# Machine-learning estimates for materials that may not exist (not simulated directly)

According to ML-DFT-r2SCAN, crystalline TiTaC2 on amorphous Al2O3 (remark: a learned potential made the glass; this method failed a lab check) has an effective work function of 3.94 eV. According to ML-DFT-r2SCAN, Rh3Si on an a-Al2O3 substrate, with 7 O/nm² at the interface (remark: a learned potential made the glass; this method failed a lab check) has an effective work function of 5.96 eV. According to ML-DFT-r2SCAN, Al3Nb on an a-Al2O3 substrate (remark: a learned potential made the glass; this method failed a lab check) has an effective work function of 3.73 eV. According to ML-DFT-r2SCAN, crystalline Mo3ZrC4 on an a-HfO2 substrate (remark: a learned potential made the glass; this method failed a lab check) has an effective work function of 4.21 eV. At the ML-DFT-r2SCAN level, PtNi on an a-SiO2 substrate (remark: a learned potential made the glass; this method failed a lab check) shows an effective work function of 4.79 eV. At the ML-DFT-r2SCAN level, Zr3Fe on amorphous SiO2 (remark: a learned potential made the glass; this method failed a lab check) shows an effective work function of 3.58 eV. At the ML-DFT-r2SCAN level, crystalline AlTa on amorphous HfO2 with 2 O/nm² between them (remark: a learned potential made the glass; this method failed a lab check) shows an effective work function of 3.80 eV. At the ML-DFT-r2SCAN level, crystalline Mo3WN4 on an a-ZrO2 substrate, with 2 O/nm² at the interface (remark: a learned potential made the glass; this method failed a lab check) shows an effective work function of 4.29 eV. At the ML-DFT-r2SCAN level, largely disordered Ca on amorphous Al2O3 with 7 O/nm² between them (remark: a learned potential made the glass; this method failed a lab check) shows an effective work function of 3.11 eV. At the ML-DFT-r2SCAN level, CoV on an a-HfO2 substrate (remark: a learned potential made the glass; this method failed a lab check) shows an effective work function of 3.95 eV. At the ML-DFT-r2SCAN level, crystalline Hf3AlN4 on amorphous ZrO2 with 4.5 O/nm² between them (remark: a learned potential made the glass; this method failed a lab check) shows an effective work function of 3.67 eV. At the ML-DFT-r2SCAN level, Ag3Sc on an a-HfO2 substrate (remark: a learned potential made the glass; this method failed a lab check) shows an effective work function of 3.56 eV. According to ML-DFT-r2SCAN, Y3Zr on an a-HfO2 substrate (remark: a learned potential made the glass; this method failed a lab check) has an effective work function of 3.31 eV. According to ML-DFT-r2SCAN, Ir3Ta on an a-HfSiO4 substrate, with 2 O/nm² at the interface (remark: a learned potential made the glass; this method failed a lab check) has an effective work function of 4.98 eV. According to ML-DFT-r2SCAN, Pt3Fe on amorphous ZrO2 (remark: a learned potential made the glass; this method failed a lab check) has an effective work function of 4.96 eV. According to ML-DFT-r2SCAN, crystalline TaW on amorphous Al2O3 with 7 O/nm² between them (remark: a learned potential made the glass; this method failed a lab check) has an effective work function of 4.58 eV. At the ML-DFT-r2SCAN level, ZrSi3 on amorphous HfSiO4 with 7 O/nm² between them (remark: a learned potential made the glass; this method failed a lab check) shows an effective work function of 4.14 eV. At the ML-DFT-r2SCAN level, SrMg on amorphous ZrO2 (remark: a learned potential made the glass; this method failed a lab check) shows an effective work function of 3.52 eV. At the ML-DFT-r2SCAN level, Mo3Ta on an a-Al2O3 substrate, with 4.5 O/nm² at the interface (remark: a learned potential made the glass; this method failed a lab check) shows an effective work function of 4.38 eV. According to ML-DFT-r2SCAN, WRu on an a-Al2O3 substrate (remark: a learned potential made the glass; this method failed a lab check) has an effective work function of 4.26 eV. According to ML-DFT-r2SCAN, AlSn on amorphous ZrO2 with 2 O/nm² between them (remark: a learned potential made the glass; this method failed a lab check) has an effective work function of 3.68 eV. At the ML-DFT-r2SCAN level, WRh on an a-ZrO2 substrate (remark: a learned potential made the glass; this method failed a lab check) shows an effective work function of 4.32 eV. According to ML-DFT-r2SCAN, Ni3Pt on an a-SiO2 substrate (remark: a learned potential made the glass; this method failed a lab check) has an effective work function of 4.51 eV. According to ML-DFT-r2SCAN, crystalline WTi on an a-ZrO2 substrate (remark: a learned potential made the glass; this method failed a lab check) has an effective work function of 3.72 eV.